Output of a DFT surrogate.

Calculations on Sr3Fe3TaSi2O14 (P321) with ML-r2SCANh yield a static k value of 17. With ML-r2SCAN and HSE06, we obtain for pyrochlore Zr2Sm2O7 a static k value of 34. With ML-r2SCAN+U and HSE06, we obtain for ScCr2CoO6 (R3) a static k value of 12. Calculations on CaSiP2 (I-42d) with ML-HSE06 yield a static k value of 17. Calculations on Cu2Be3SrS5 (Pnma) with ML-r²SCAN yield a static k value of 11. Calculations on SnTiZr3Gd2O13 (P-3) with ML-r2SCAN and HSE06 yield a static k value of 28. Calculations on Ba3La2Ta2Zn4N10 (I4/mmm) with ML-r²SCAN yield a static k value of 32. Calculations on ErSCl (P4/nmm) with ML-r²SCAN yield a static k value of 16. With ML-r2SCAN+rVV10, we obtain for Be3TeSe2 (P61) a static k value of 8. Calculations on ZnCuO2 (C2) with ML-r2SCAN and HSE06 yield a static k value of 9. With ML-r²SCAN, we obtain for LiAl5Se4S4 (P-42m) a static k value of 7. Calculations on WV5Li5O18 (P3) with ML-r2SCANh yield a static k value of 15. With ML-r²SCAN, we obtain for Ga2CdNa4Si2Se8S2 (I-4) a static k value of 9. With ML-r2SCAN+U, with HSE06's ε∞, we obtain for Co6CdZnTi8O24 (P1) a static k value of 24. Calculations on SnV3ZrO9 (P2221) with ML-r2SCAN+U and HSE06 yield a static k value of 27. With ML-r2SCAN+rVV10, we obtain for Mg3K2Se4 (P1) a static k value of 8.